Surrogate-model predictions

Cmcm NiB(010) on P-6m2 ZrTe(11-20) by estimated r²SCAN+rVV10 -> W<sub>sep</sub> 1.82 J m⁻²
YZn (111) grown on NbSe<sub>2</sub> (0001) by estimated r²SCAN+rVV10 -> W<sub>sep</sub> 2.3 J m⁻²
Pt (111) grown on Bi<sub>2</sub>MoO<sub>6</sub> (120) by estimated r²SCAN+rVV10 (remark: this method failed a lab check: work of separation) -> W<sub>sep</sub> 1.08 J m⁻²
CoGe (100) grown on cubic La (111) by estimated r²SCAN+rVV10 -> W<sub>sep</sub> 3.03 J m⁻²
Ru<sub>2</sub>Si (010) grown on rhombohedral LaAlO<sub>3</sub> (10-14) by estimated r²SCAN+rVV10 (remark: this method failed a lab check: work of separation) -> W<sub>sep</sub> 1.68 J m⁻²
film of Zn (0001) on V-terminated 211 MAX-structured V<sub>2</sub>AlC (0001) by estimated r²SCAN+rVV10 (remark: this method has passed no lab check, and failed one on pairs that react) -> W<sub>sep</sub> 3.33 J m⁻²
Al (100) grown on Lu (10-10) by estimated r²SCAN+rVV10 -> W<sub>sep</sub> 2.79 J m⁻²
Cr<sub>5</sub>B<sub>3</sub> (112) grown on TiS<sub>2</sub> (0001) by estimated r²SCAN+rVV10 (remark: this method failed a lab check: work of separation) -> W<sub>sep</sub> 2.21 J m⁻²